Approximate values from a learned model for materials that may not exist (not first-principles results):

When ML GaTe on a Ta₂Se electrode is calculated with ML-r2SCAN+rVV10, the ideal work of separation (unrelaxed) is 0.27 J m⁻².

We ran ML-r²SCAN on La₅Fe₂Bi₅Pd₃ (Pca2₁) and found that its modulus of rigidity is 30.1 GPa.

When YGaPt (R3m) is calculated with ML-r²SCAN, the estimated bandgap energy is 0.00 eV.

When the (100) surface plane of Ir₂Sn₁₃ (P-1) is calculated with ML-RPBE, the RPBE-calculated adsorption energy E_ads for OH is 0.07 eV.

We ran ML-r2SCAN+rVV10 on Si₂N₂O (110) [Cmc2₁]/Ba₂ZnAs₂ (010) [Ibam] (remark: this method failed a lab check) and found that its interfacial work of separation is 1.51 J m⁻².

When an isolated V impurity in Fe (P6₃/mmc) is calculated with ML-r²SCAN, the solution energy E_sol (elemental solute reference) is -0.43 eV.

We ran ML-r2SCAN+rVV10 on amorphous Ge20Te52Se28 (remark: a learned potential made the glass) and found that its formation energy per atom is -0.02 eV atom⁻¹.

We ran ML-r²SCAN on Cu₂TaO₃ (Cm) and found that its modulus of rigidity is 32.8 GPa.

We ran ML-r²SCAN on the (110) surface plane of Tl₂V₃ClO₈ (P4mm) and found that its surface energy γ is 0.37 J m⁻².

We ran ML-r²SCAN on the (101) surface plane of Ba₅CaMg₂Si₄O₁₆ (C2/m) and found that its surface energy γ is 0.98 J m⁻².

When ScAg₄₀Au₁₅ (P1) is calculated with ML-r²SCAN, the bulk modulus is 115 GPa.

When amorphous Zn–Si–Ti–O (22 at.% Zn, 10.2 at.% Si, 8.5 at.% Ti and 59.3 at.% O) is calculated with ML-r2SCAN with HSE06's shift (remark: a learned potential made the glass; this method failed a lab check), the estimated band gap energy by the Tauc method is 4.25 eV.